Estimates for ideal, clean interfaces

Calculations on the hexagonal Ba₄Ta₂O₉(0001)/hexagonal GaN(0001)B interface with ML-estimated r²SCAN+rVV10 yield an ideal work of separation (W_sep) of 1.94 J/m2.
Calculations on the tetragonal BaNb₇O₉(001)/tetragonal Hf₅Te₄(110) interface with ML-estimated r²SCAN+rVV10 yield an ideal work of separation (W_sep) of 0.92 J/m2.
Calculations on the hexagonal Co(0001)/rock-salt ThP(100) interface with ML-estimated r²SCAN+rVV10 yield an ideal work of separation (W_sep) of 2.75 J/m2.
Calculations on Im-3m K(100) on Pnma GdAlO3(001) with ML-estimated r²SCAN+rVV10 (remark: this method failed a lab check: work of separation) yield an ideal work of separation (W_sep) of 0.56 J/m2.